Q: What does ML-r2SCAN+rVV10 give for orthorhombic ScGe₂(010) on a tetragonal AlInAs₂(001) [zincblende (100)] substrate (remark: this method failed a lab check)?
A: The ideal work of separation is 1.48 J m⁻².

Task: estimate the ML-r2SCAN+rVV10 result for hexagonal BaAgP(10-10) on a tetragonal InPS₄(100) substrate (remark: this method failed a lab check).
Answer: ideal work of separation 0.69 J m⁻²

Q: What does ML-r2SCAN+rVV10 give for cubic ZrN(100) on a monoclinic As₂Se₃(010) substrate (remark: this method failed a lab check)?
A: The ideal work of separation is 1.25 J m⁻².

Task: estimate the ML-r2SCAN+rVV10 result for cubic RaF₂(111) on an orthorhombic CuSe₂(010) substrate (remark: this method failed a lab check).
Answer: ideal work of separation 0.31 J m⁻²

Q: What does ML-r2SCAN+rVV10 give for P4/mbm YB4(100) on I4/mmm Ir2Si(100) (remark: this method failed a lab check)?
A: The ideal work of separation is 3.63 J m⁻².

Q: What does ML-r2SCAN+rVV10 give for orthorhombic Ge₂ON₂(110) on a TiO₂(101) [I4₁/amd] substrate (remark: this method failed a lab check)?
A: The ideal work of separation is 1.32 J m⁻².

Q: What does ML-r2SCAN+rVV10 give for orthorhombic SrCO₃(001) on a cubic InAs(110) substrate (remark: this method failed a lab check)?
A: The ideal work of separation is 0.37 J m⁻².

Q: What does ML-r2SCAN+rVV10 give for orthorhombic NiGe(011) on an orthorhombic BaMgF₄(010) substrate (remark: this method failed a lab check)?
A: The ideal work of separation is 0.36 J m⁻².